# Predictions of a model fitted to DFT for materials that may not exist (not simulated directly)

We ran ML-DFT (r2SCAN) on one calcium and one tantalum atom with their lattice sites swapped in calcium pyrotantalate in Cmcm, no. 63 (charge: 0) and found that its defect formation energy E_form of a closely spaced antisite pair is 2.69 eV.
We ran ML-DFT (r2SCAN) on one tungsten and one rubidium atom with their lattice sites swapped in dirubidium tungstate in C2/m, no. 12 (charge: 0) and found that its defect formation energy E_form of a closely spaced antisite pair is 6.78 eV.
We ran ML-DFT (r2SCAN) on one gallium and one calcium atom with their lattice sites swapped in Ca₃MgGa in Pm3̄m, no. 221 (charge: 0) and found that its defect formation energy E_form of a closely spaced antisite pair is 1.79 eV.
When one chromium and one germanium atom with their lattice sites swapped in A15 Cr₃Ge (charge: 0) is calculated with ML-DFT (r2SCAN), the defect formation energy E_form of a closely spaced antisite pair is 2.11 eV.
When one silver and one arsenic atom with their lattice sites swapped in Ag₃As₂Rh₃Au in P2₁, no. 4 (charge: 0) is calculated with ML-DFT (r2SCAN), the defect formation energy E_form of a closely spaced antisite pair is 0.92 eV.
When one manganese and one calcium atom with their lattice sites swapped in CaMn₃V₄O₁₂ in C2/m, no. 12 (charge: 0) is calculated with ML-r2SCAN+U, the defect formation energy E_form of a closely spaced antisite pair is 1.80 eV.
When one silver and one osmium atom with their lattice sites swapped in Zr₅Os₄Ag in P4/mmm, no. 123 (charge: 0) is calculated with ML-DFT (r2SCAN), the defect formation energy E_form of a closely spaced antisite pair is 0.36 eV.
When one tellurium and one selenium atom with their lattice sites swapped in Si₂Ge₁₂Te₇Se₉ in Immm, no. 71 (charge: 0) is calculated with ML-r2SCAN+rVV10, the defect formation energy E_form of a closely spaced antisite pair is -0.06 eV.